ML-r2SCAN+rVV10 gives tetragonal Pt$_{2}$SnBAs$_{4}$ (#82) a volume of 19 Å³ per atom.
ML-r2SCAN predicts that monoclinic Ag$_{6}$Co$_{2}$Y$_{3}$LaP$_{8}$ (#8) has a volume of 19 Å³ per atom.
ML-r2SCAN gives tetragonal Ga$_{5}$Mo (#87) a volume of 17 Å³ per atom.
ML-r2SCAN+rVV10 gives orthorhombic NbSc$_{2}$Te$_{4}$ (#65) a volume of 27 Å³ per atom.
ML-r2SCAN gives rhombohedral Pt$_{2}$Pd$_{4}$Co$_{9}$Sc$_{3}$ (#166) a volume of 14 Å³ per atom.
ML-r2SCAN gives Zr2Mn3Si (P63/mmc) a volume of 16 Å³ per atom.
ML-r2SCAN gives Zr8CoPd8Pb7Bi (R3m) a volume of 22 Å³ per atom.
ML-r2SCAN predicts that Y12Co6Te (Im-3) has a volume of 25 Å³ per atom.
ML-r2SCAN gives orthorhombic IrRuSr (#74) a volume of 19 Å³ per atom.
ML-r2SCAN predicts that trigonal Zr$_{3}$Fe$_{2}$C$_{2}$O$_{4}$ (#164) has a volume of 12 Å³ per atom.
ML-r2SCAN gives hexagonal Au$_{4}$PtBa (#191) a volume of 22 Å³ per atom.
ML-HSE06 predicts that Hf2Al2O7 (P21/m) has a volume of 11 Å³ per atom.